Pb8S11 (C2), Pb-site vacancy by ML-hybrid DFT (HSE06) (remark: further charges may be stable) => (+/0) donor level above the valence band 0.40 eV
CaLaPO (P4/nmm), P-site vacancy by ML-hybrid DFT (HSE06) (remark: further charges may be stable) => (+/0) donor level above the valence band 1.47 eV
ordered BaBr0.5Cl1.5 (R-3m), interstitial Cl by ML-DD-RSH-CAM (remark: further charges may be stable) => (+/0) donor level above the valence band 2.62 eV
InP (F-43m), S on P's site by ML-r2SCAN+rVV10 with HSE06 band edges (remark: further charges may be stable) => (+/0) donor level above the valence band 1.41 eV
ordered ZnTe0.5S0.5 (I-42d), Te-site vacancy by ML-r2SCAN with HSE06 band edges (remark: further charges may be stable) => (+/0) donor level above the valence band 1.17 eV
NbSeBr3 (P2/c), interstitial H by ML-hybrid DFT (HSE06) (remark: further charges may be stable) => (+/0) donor level above the valence band 0.67 eV
As2Se3 (P21/c), Br atom occupying a Se lattice site by ML-r2SCAN+rVV10 with HSE06 band edges (remark: further charges may be stable) => (+/0) donor level above the valence band 1.15 eV
Cs7SbTe2 (P21/m), Ba atom occupying a Cs lattice site by ML-hybrid DFT (HSE06) (remark: further charges may be stable) => (+/0) donor level above the valence band 1.21 eV
HfO2 (Pnma), Re atom occupying a Hf lattice site by ML-hybrid DFT (HSE06) (remark: further charges may be stable) => (+/0) donor level above the valence band 2.40 eV
Ga13Sb8P5 (I-4), interstitial P by ML-hybrid DFT (HSE06) (remark: further charges may be stable) => (+/0) donor level above the valence band 0.24 eV
Sc2Si2O7 (Fd-3m), Zr atom occupying a Sc lattice site by ML-r2SCAN with HSE06 band edges (remark: further charges may be stable) => (+/0) donor level above the valence band 4.65 eV
Sb2S6O21 (P-1), Te atom occupying an O lattice site by ML-r2SCAN+rVV10 with HSE06 band edges (remark: further charges may be stable) => (+/0) donor level above the valence band 2.04 eV
HfAl8C7 (R-3m), interstitial H by ML-r2SCAN with HSE06 band edges (remark: further charges may be stable) => (+/0) donor level above the valence band 0.69 eV
MnCs3O3 (P-1), interstitial Mn by ML-r2SCAN with HSE06 band edges (remark: further charges may be stable) => (+/0) donor level above the valence band 2.21 eV
ZrPtSn (F-43m), Sn vacancy by ML-hybrid DFT (HSE06) (remark: further charges may be stable) => (+/0) donor level above the valence band 0.42 eV
Au3NbTe4 (P-43m), I on Te's site by ML-r2SCAN+rVV10 with HSE06 band edges (remark: further charges may be stable) => (+/0) donor level above the valence band 0.88 eV
Al2MoO6 (C2/m), C atom occupying an O lattice site by ML-r2SCAN with HSE06 band edges (remark: further charges may be stable) => (+/0) donor level above the valence band 2.52 eV
VKO3NH3 (P63), H-site vacancy by ML-hybrid DFT (HSE06) (remark: further charges may be stable) => (+/0) donor level above the valence band 1.82 eV
PbO2 (Fm-3m), Ta on Pb's site by ML-hybrid DFT (HSE06) (remark: further charges may be stable) => (+/0) donor level above the valence band 0.85 eV
TiSc2S4 (C2/m), Sc on the S site by ML-hybrid DFT (HSE06) (remark: further charges may be stable) => (+/0) donor level above the valence band 0.96 eV
anosovite-type Ta3N5, interstitial H by ML-r2SCAN with HSE06 band edges (remark: further charges may be stable) => (+/0) donor level above the valence band 2.28 eV
NbKTeO6 (P41), interstitial O by ML-r2SCAN with HSE06 band edges (remark: further charges may be stable) => (+/0) donor level above the valence band 1.85 eV
InCuO2 (R-3m), S atom occupying an O lattice site by ML-r2SCAN with HSE06 band edges (remark: further charges may be stable) => (+/0) donor level above the valence band 0.06 eV
Ag2W2O7 (P-1), Tb on Ag's site by ML-DD-RSH-CAM (remark: further charges may be stable; 4f levels left out) => (+/0) donor level above the valence band 3.18 eV